Estimated by a model fitted to DFT

| Crystal | Symmetry | Case | Theory | Remark | Result |
|---|---|---|---|---|---|
| sapphire (Al2O3) | - | interstitial chlorine neighboring a calcium atom occupying an aluminum lattice site | ML-predicted hybrid DFT (HSE06) | shallow levels aren't counted | (2+/+) double donor level above the valence band 0.39 eV |
| 4H-SiC | P63mc | Ga on Si's site next to interstitial Be | ML-hybrid DFT (HSE06) | shallow levels aren't counted | (+/−) transition level above the valence band 2.68 eV |
| Si-I | - | interstitial beryllium neighboring a substitutional selenium dopant | ML-predicted hybrid DFT (HSE06) | shallow levels aren't counted | (+/0) donor level above the valence band 0.82 eV |
| cubic Y2O3 | Ia-3, no. 206 | interstitial iron neighboring an aluminum atom occupying an yttrium lattice site | ML-estimated hybrid DFT (HSE06) | shallow levels aren't counted | (0/−) acceptor level above the valence band 5.23 eV |